Formula, Symmetry, Theory, Remark, Magnetic energy difference ΔE = E_other − E_FM (lowest-energy other order) [meV per magnetic atom]
RhMnPm2O6, "P21/m, no. 11", ML-r2SCAN meta-GGA, 4f moments left out, -12
Mn8Co5Ge6Ru5, "Cmmm, no. 65", ML-r2SCAN meta-GGA, -, -5